# Values estimated by a neural network (not first-principles results)

When Ca2W3Si4 in No. 14 is calculated with ML-r2SCAN, the bare plasma frequency ωpl is 1.95 eV.
We ran ML-r2SCAN on the Al2O3/crystalline WZrC2 interface (remark: a learned potential made the glass; this method failed a lab check) and found that its effective gate work function φm,eff is 3.86 eV.
We ran ML-r²SCAN+U on the (11-23) Mn2CrTaO6 surface in No. 155 and found that its ionization potential (IP) is 5.14 eV.
When GaGeAsSe glass (atomic ratio Ga:Ge:As:Se = 18:43:18:21) is calculated with ML-r²SCAN with HSE06's shift (remark: a learned potential made the glass; this method failed a lab check), the predicted Eg (Tauc) is 0.67 eV.
When the Cu(110)/single-layer MoS2 contact is calculated with ML-r²SCAN+rVV10 with HSE06 band edges (remark: this method failed a lab check), the Schottky barrier to the conduction band is 0.49 eV.
When a film of orthorhombic LaAsTe(100) on SiC(110) [F-43m] is calculated with ML-r²SCAN+rVV10 with HSE06 band edges, the valence band lineup (LaAsTe measured from SiC) is 1.59 eV.
When amorphous Ti31Sc29Ta25Ge15 oxide is calculated with ML-r2SCAN (remark: a learned potential made the glass), the static dielectric constant ε0 is 19.3.
When SnGaSiS glass (atomic ratio Sn:Ga:Si:S = 58:11:24:7) is calculated with ML-r²SCAN with HSE06's shift (remark: a learned potential made the glass; this method failed a lab check), the predicted Eg (Tauc) is 0.38 eV.
We ran ML-r²SCAN+rVV10 with HSE06 band edges on the ZrSiS/single-layer HfS2 contact (remark: this method failed a lab check) and found that its Schottky barrier to the conduction band is 0.27 eV.
We ran ML-r2SCAN on SrSn2O5 in No. 5 and found that its electron effective mass m* is 0.32 m_0.
We ran ML-r²SCAN with HSE06 band edges on F on Se's site in Ag2BeGeSe4 in I-4 (remark: further charges may be stable) and found that its (0/−) thermodynamic transition level above the valence band edge is 0.75 eV.
We ran ML-r²SCAN+rVV10 on Sn16.5Ga8.3In8.6Zn4.1O62.5 glass (remark: a learned potential made the glass) and found that its density is 6.36 g/cm3.